Estimates, from a fitted model

Columns: ML-estimated band gap [eV]; ML-estimated volume per atom [Å³]; ML-estimated highest zone-center phonon frequency [cm⁻¹]
NaSrSbS4: 2.50 25.9 391
NdAl0.15Ga0.85O3 [Pnma, #62]: 4.87 11.57 709
CuC4OF9: 3.30 12.38 1641
B2Mo0.2W0.8Pb6O12: 2.92 15.60 1316
Al4Ag9(SbS3)4: 1.86 22.3 445
SrFe4CuO8 [Imm2]: 1.75 11.74 734
LiAl0.1In0.9Se2: 2.75 25.4 378
Rb2HgBr4: 3.34 37.5 190
CsSrCO3F: 6.36 17.65 1468
LiNdO3: 4.01 11.35 723
SrMgCO3F: 6.17 12.62 1485
CsLi0.62W1.38O6: 3.95 16.65 1018
Ba2Yb0.94Pr0.06PO6: 3.99 14.40 940
Lu0.2Dy0.8VO4 [I4_1/amd, #141]: 3.66 13.34 898
GaZnO2: 3.37 12.50 644
Te0.9PbSe0.1: 0.26 32.8 40.0